crystal & theory & remark & result \\
\hline
Hg$_{0.1875}$Cd$_{0.25}$Mg$_{0.5625}$Te/Zn$_{0.1875}$Cd$_{0.6875}$Mg$_{0.125}$Te heterostructure, strained to Zn$_{0.375}$Cd$_{0.625}$Te (001) & ML-HSE06 + SOC & this method failed a lab check & conduction-band offset (Zn$_{0.1875}$Cd$_{0.6875}$Mg$_{0.125}$Te minus Hg$_{0.1875}$Cd$_{0.25}$Mg$_{0.5625}$Te) -0.04 eV \\
In$_{x}$Al$_{1-x}$Sb (x = 0.25)/Al$_{x}$Ga$_{1-x}$Sb (x = 0.4375) heterostructure, strained to Al$_{0.4375}$Ga$_{0.5625}$As (110) & ML-HSE06 + SOC & this method failed a lab check & conduction-band offset (Al$_{0.4375}$Ga$_{0.5625}$Sb minus In$_{0.25}$Al$_{0.75}$Sb) 0.22 eV \\
Al$_{0.75}$Ga$_{0.25}$As$_{0.375}$Sb$_{0.625}$/ZnS$_{1-x}$Te$_{x}$ (x = 0.625) heterostructure, strained to Ge$_{0.875}$Sn$_{0.125}$ (110) & ML-HSE06 + SOC & this method failed a lab check & conduction-band offset (ZnS$_{0.375}$Te$_{0.625}$ minus Al$_{0.75}$Ga$_{0.25}$As$_{0.375}$Sb$_{0.625}$) 0.11 eV \\
In0.4375Ga0.5625As0.3125Sb0.6875/In0.125Al0.75Ga0.125As0.0625P0.0625Sb0.875 on ZnTe(001) & ML-HSE06 + SOC & this method failed a lab check & conduction-band offset (In$_{0.125}$Al$_{0.75}$Ga$_{0.125}$As$_{0.0625}$P$_{0.0625}$Sb$_{0.875}$ minus In$_{0.4375}$Ga$_{0.5625}$As$_{0.3125}$Sb$_{0.6875}$) 0.82 eV \\
Ge/AlAs0.9375Sb0.0625 on Ge(001) & ML-HSE06 + SOC & this method failed a lab check & conduction-band offset (AlAs$_{0.9375}$Sb$_{0.0625}$ minus Ge) -0.04 eV \\
In0.5Ga0.5As0.5P0.5/Si0.875Sn0.125 on Si(001) & ML-HSE06 + SOC & this method failed a lab check & conduction-band offset (Si$_{0.875}$Sn$_{0.125}$ minus In$_{0.5}$Ga$_{0.5}$As$_{0.5}$P$_{0.5}$) -0.26 eV \\
In$_{x}$Ga$_{1-x}$As (x = 0.5)/In$_{0.875}$Ga$_{0.125}$As$_{0.5625}$P$_{0.4375}$ heterostructure, strained to In$_{0.375}$Al$_{0.625}$As (001) & ML-HSE06 + SOC & this method failed a lab check & conduction-band offset (In$_{0.875}$Ga$_{0.125}$As$_{0.5625}$P$_{0.4375}$ minus In$_{0.5}$Ga$_{0.5}$As) 0.02 eV \\
GaP/ZnS$_{1-x}$Se$_{x}$ (x = 0.375) heterostructure, strained to GaP (110) & ML-HSE06 + SOC & this method failed a lab check & conduction-band offset (ZnS$_{0.625}$Se$_{0.375}$ minus GaP) -0.07 eV \\
Zn$_{0.9375}$Cd$_{0.0625}$S$_{0.125}$Te$_{0.875}$/AlAs$_{1-x}$P$_{x}$ (x = 0.9375) heterostructure, strained to AlP (110) & ML-HSE06 + SOC & this method failed a lab check & conduction-band offset (AlAs$_{0.0625}$P$_{0.9375}$ minus Zn$_{0.9375}$Cd$_{0.0625}$S$_{0.125}$Te$_{0.875}$) -0.22 eV \\
InAs/In$_{0.6875}$Al$_{0.3125}$As$_{0.25}$P$_{0.75}$ heterostructure, strained to InP (001) & ML-HSE06 + SOC & this method failed a lab check & conduction-band offset (In$_{0.6875}$Al$_{0.3125}$As$_{0.25}$P$_{0.75}$ minus InAs) 0.77 eV \\
Ge/Al$_{x}$Ga$_{1-x}$As (x = 0.875) heterostructure, strained to InP (001) & ML-HSE06 + SOC & this method failed a lab check & conduction-band offset (Al$_{0.875}$Ga$_{0.125}$As minus Ge) 0.39 eV \\
In$_{0.1875}$Al$_{0.0625}$Ga$_{0.75}$As/In$_{0.3125}$Al$_{0.625}$Ga$_{0.0625}$P heterostructure, strained to In$_{0.625}$Al$_{0.375}$As (001) & ML-HSE06 + SOC & this method failed a lab check & conduction-band offset (In$_{0.3125}$Al$_{0.625}$Ga$_{0.0625}$P minus In$_{0.1875}$Al$_{0.0625}$Ga$_{0.75}$As) 0.41 eV \\
Zn0.4375Cd0.5625Se/GaAs0.4375Sb0.5625 on InP(001) & ML-HSE06 + SOC & this method failed a lab check & conduction-band offset (GaAs$_{0.4375}$Sb$_{0.5625}$ minus Zn$_{0.4375}$Cd$_{0.5625}$Se) 0.32 eV \\
Zn0.375Cd0.625Se/In0.0625Al0.625Ga0.3125Sb on InAs0.625P0.375(001) & ML-HSE06 + SOC & this method failed a lab check & conduction-band offset (In$_{0.0625}$Al$_{0.625}$Ga$_{0.3125}$Sb minus Zn$_{0.375}$Cd$_{0.625}$Se) 0.99 eV \\
In0.875Ga0.125As/In0.4375Al0.5625As0.8125Sb0.1875 on InP(001) & ML-HSE06 + SOC & this method failed a lab check & conduction-band offset (In$_{0.4375}$Al$_{0.5625}$As$_{0.8125}$Sb$_{0.1875}$ minus In$_{0.875}$Ga$_{0.125}$As) 0.78 eV \\
Al$_{0.625}$Ga$_{0.375}$As$_{0.9375}$Sb$_{0.0625}$/Si$_{1-x}$Ge$_{x}$ (x = 0.375) heterostructure, strained to Si (001) & ML-HSE06 + SOC & this method failed a lab check & conduction-band offset (Si$_{0.625}$Ge$_{0.375}$ minus Al$_{0.625}$Ga$_{0.375}$As$_{0.9375}$Sb$_{0.0625}$) -0.15 eV \\
GaAs$_{1-x}$Sb$_{x}$ (x = 0.9375)/In$_{x}$Al$_{1-x}$As (x = 0.4375) heterostructure, strained to AlSb (001) & ML-HSE06 + SOC & this method failed a lab check & conduction-band offset (In$_{0.4375}$Al$_{0.5625}$As minus GaAs$_{0.0625}$Sb$_{0.9375}$) -0.10 eV \\
Al$_{0.125}$Ga$_{0.875}$As$_{0.75}$Sb$_{0.25}$/Al$_{0.125}$Ga$_{0.875}$As$_{0.5625}$Sb$_{0.4375}$ heterostructure, strained to ZnS$_{0.25}$Te$_{0.75}$ (110) & ML-HSE06 + SOC & this method failed a lab check & conduction-band offset (Al$_{0.125}$Ga$_{0.875}$As$_{0.5625}$Sb$_{0.4375}$ minus Al$_{0.125}$Ga$_{0.875}$As$_{0.75}$Sb$_{0.25}$) 0.21 eV \\
In$_{x}$Ga$_{1-x}$As (x = 0.25)/AlAs$_{1-x}$Sb$_{x}$ (x = 0.125) heterostructure, strained to In$_{0.375}$Al$_{0.625}$As (001) & ML-HSE06 + SOC & this method failed a lab check & conduction-band offset (AlAs$_{0.875}$Sb$_{0.125}$ minus In$_{0.25}$Ga$_{0.75}$As) 0.54 eV \\
Cd$_{x}$Mg$_{1-x}$Te (x = 0.5)/CdS$_{0.1875}$Se$_{0.3125}$Te$_{0.5}$ heterostructure, strained to CdSe$_{0.6875}$Te$_{0.3125}$ (110) & ML-HSE06 + SOC & this method failed a lab check & conduction-band offset (CdS$_{0.1875}$Se$_{0.3125}$Te$_{0.5}$ minus Cd$_{0.5}$Mg$_{0.5}$Te) -1.00 eV \\
Si$_{1-x}$Ge$_{x}$ (x = 0.96875)/GaAs$_{1-x}$Sb$_{x}$ (x = 0.25) heterostructure, strained to GaAs (001) & ML-HSE06 + SOC & this method failed a lab check & conduction-band offset (GaAs$_{0.75}$Sb$_{0.25}$ minus Si$_{0.03125}$Ge$_{0.96875}$) 0.01 eV \\
In$_{0.875}$Ga$_{0.125}$As$_{0.875}$Sb$_{0.125}$/In$_{0.9375}$Al$_{0.0625}$As$_{0.8125}$Sb$_{0.1875}$ heterostructure, strained to InP$_{0.5625}$Sb$_{0.4375}$ (001) & ML-HSE06 + SOC & this method failed a lab check & conduction-band offset (In$_{0.9375}$Al$_{0.0625}$As$_{0.8125}$Sb$_{0.1875}$ minus In$_{0.875}$Ga$_{0.125}$As$_{0.875}$Sb$_{0.125}$) 0.11 eV \\
AlAs/GaP$_{1-x}$Sb$_{x}$ (x = 0.125) heterostructure, strained to InP (001) & ML-HSE06 + SOC & this method failed a lab check & conduction-band offset (GaP$_{0.875}$Sb$_{0.125}$ minus AlAs) -0.19 eV \\
Ge/AlAs$_{1-x}$P$_{x}$ (x = 0.625) heterostructure, strained to GaAs$_{0.875}$Sb$_{0.125}$ (001) & ML-HSE06 + SOC & this method failed a lab check & conduction-band offset (AlAs$_{0.375}$P$_{0.625}$ minus Ge) -0.21 eV \\